Na2TlNpCl6 (R3) by ML-r²SCAN+rVV10 -> hole mass 41 m_e
ClF₅ (No. 15) by ML-r²SCAN+rVV10 -> hole mass 7.1 m_e
Y4Cu4Sn4PoTe7Se4 (I-4) by ML-r2SCAN -> hole mass 0.53 m_e
LaPtSb (F-43m) by ML-r2SCAN -> hole mass 0.270 m_e